* TaZr on amorphous Al2O3 with 2 O/nm² between them: ML-r2SCAN (remark: a learned potential made the glass; this method failed a lab check) effective metal work function 3.73 eV
* crystalline Ti3NbN4 on amorphous HfSiO4: ML-r2SCAN (remark: a learned potential made the glass; this method failed a lab check) effective metal work function 3.96 eV